Machine-learning estimates, not calculations

1. ZrSiO4 (space group I4_1/amd), substitutional As impurity at the Si site complexed with the Cl interstitial: estimated HSE binding energy of the complex (isolated defects minus complex) for neutral pair from neutral constituents 2.17 eV
2. HfZrO4 (space group Pc), substitutional Al impurity at the Zr site complexed with the Na interstitial, atomically ordered alloy: ML-predicted HSE binding energy of the complex (isolated defects minus complex) for Fermi level at the conduction band minimum 0.39 eV
3. rutile (TiO2), substitutional Hf impurity at the Ti site complexed with a substitutional Ta impurity at the Ti site: ML-predicted HSE binding energy of the complex (isolated defects minus complex) for Fermi level at the host's own trapped hole's level -0.02 eV
4. beta-Ga2O3 (space group C2/m), substitutional In impurity at the Ga site complexed with antisite O on the Ga sublattice: ML-HSE binding energy of the complex (isolated defects minus complex) for In_{Ga}^0 + O_{Ga}^+2 → (In_{Ga}–O_{Ga})^+2 0.19 eV
5. α-Al2O3 (space group R-3c), substitutional Fe impurity at the Al site complexed with the Cu interstitial: surrogate HSE binding energy of the complex (isolated defects minus complex) for Fe_{Al}^-1 + Cu_{i}^+1 → (Fe_{Al}–Cu_{i})^0 1.12 eV
6. wurtzite AlN, substitutional Cl impurity at the N site complexed with a substitutional Nb impurity at the Al site: estimated HSE binding energy of the complex (isolated defects minus complex) for Cl_{N}^0 + Nb_{Al}^0 → (Cl_{N}–Nb_{Al})^0 2.03 eV
7. zinc-blende GaAs, substitutional Fe impurity at the Ga site complexed with the Li interstitial: estimated HSE binding energy of the complex (isolated defects minus complex) for Fe_{Ga}^-1 + Li_{i}^+1 → (Fe_{Ga}–Li_{i})^0 0.48 eV
8. rutile SnO2, substitutional Al impurity at the Sn site complexed with the Be interstitial: surrogate HSE binding energy of the complex (isolated defects minus complex) for Fermi level in the middle of the gap 1.45 eV